* tetragonal Os6RhSn (P4/mmm): ML-r²SCAN hydrostatic bulk modulus 314 GPa
* hexagonal Cu6GaSn (P-6m2): ML-r²SCAN hydrostatic bulk modulus 137 GPa
* orthorhombic Ba12Zn3In9Ir2 (Pmm2): ML-r²SCAN hydrostatic bulk modulus 26 GPa
* orthorhombic Ti5Si (Cmmm): ML-r²SCAN hydrostatic bulk modulus 121 GPa
* orthorhombic Hg3Sc3In2 (Pmmm): ML-r²SCAN hydrostatic bulk modulus 74 GPa
* cubic Cu3Ir (Fm-3m): ML-r²SCAN hydrostatic bulk modulus 202 GPa
* orthorhombic GdSn (Pbcm): ML-r²SCAN hydrostatic bulk modulus 63 GPa
* monoclinic La2Pt6Ga (C2/m): ML-r²SCAN hydrostatic bulk modulus 150 GPa
* Sr2Au2Sn (P4/mbm): ML-r²SCAN hydrostatic bulk modulus 50 GPa
* monoclinic Bi2MgPdO6 (P21): ML-r²SCAN hydrostatic bulk modulus 89 GPa
* orthorhombic Mn3Sn2Ge3Rh10Au18 (Pmmn): ML-r²SCAN hydrostatic bulk modulus 163 GPa
* Nd4Ni3Ge16Au (R3): ML-r²SCAN hydrostatic bulk modulus 91 GPa